Machine-learned estimates follow: all values approximate what the named method would give, and none is a calculation or measurement. Some random noise has been added.

With ML-HSE06, the pairwise binding energy for Si (Fd-3m) containing the Ag interstitial and As on the Si sublattice as nearest neighbours (remark: all defects neutral) is -0.3 eV.
The relaxed separation energy per unit area obtained with ML-r2SCAN+rVV10 for the Ag(001)/TiN(001) (rock salt structure) boundary decorated with an amount of B equivalent to 0.90 ML (remark: this method has passed no lab check, and failed one on pairs that react) is 2.37 J/m².
Within the ML-HSE06 approximation, the binding energy for a pair of adjacent defects in β-Ga2O3 comprising one Al atom in an interstitial position and substitutional As on the O site (remark: all defects neutral) takes the value 2.02 eV.
For an extra Sc atom between lattice sites and Pd at a site normally held by Ge on neighbouring sites in SiGe (F-43m), ML-HSE06 gives the pair binding energy (neutral charge states, negative if unbound) as about 2.1 eV.
For a complex of one Li atom in an interstitial position and C occupying one Si site at nearest-neighbour separation in silicon (remark: all defects neutral), ML-HSE06 gives the binding energy as about 0.33 eV.
Entry for a single Ti interstitial bound to a cluster of two Ge substituted next to a vacancy in Si: ML-HSE06 attachment energy (one extra neutral interstitial joining a neutral cluster, positive if bound) = about 3.4 eV.
We consider the Y-on-Ge substitution and Cu on the Ge sublattice side by side in SiGe, ordered as zinc blende (the real alloy is random), for which the ML-HSE06 pair binding energy (neutral charge states, negative if unbound) is 1.47 eV.
The ML-HSE06 number for the pair stabilization energy (energy saved by combining two neutral defects into a neutral complex) of the F-on-O substitution immediately neighbouring S on the O sublattice in SiO2 (P3221) is -0.1 eV.
In the case of the nearest-neighbour configuration of one Co atom in place of a host Si atom and interstitial Cu in SiGe (F-43m), the pair binding energy (energy of the isolated neutral defects minus that of the neutral pair) from ML-HSE06 is about 1.8 eV.
In ML-HSE06, the binding energy (neutral pair relative to its separate neutral parts, positive if bound) associated with a complex of substitutional S on the Se site and As substituting for Mo at nearest-neighbour separation in monolayer MoSe2 is 0.1 eV.
Within the ML-HSE06 approximation, the neutral binding energy (referenced to the two isolated neutral defects, positive if pairing is favoured) for the Nb_i defect immediately neighbouring N occupying one Se site in bulk 2H-WSe2 takes the value 3.0 eV.
ML-r2SCAN+rVV10 puts the relaxed separation work for the interface between AgMg(110) and MoB(112) (α-MoB structure) containing 10.4 atoms of H per square nanometre (remark: this method has passed no lab check, and failed one on pairs that react) at 1.60 J/m².
Note that the ML-r2SCAN best-site segregation energy for one Li atom in an interstitial position at the V2C/Si(001) interface (remark: an idealized interface) is -0.9 eV.
Checked the ML-r2SCAN segregation energy (dopant energy at the best interface site minus that inside the semiconductor) for the Sc_i defect at the junction of Mo and Ge(111) (remark: an idealized interface) and got -3.2 eV.
For a system consisting of one Cr atom in an interstitial position at the interface of La on Ge(001) (remark: an idealized interface), the ML-r2SCAN interfacial dopant segregation energy is -2.2 eV.
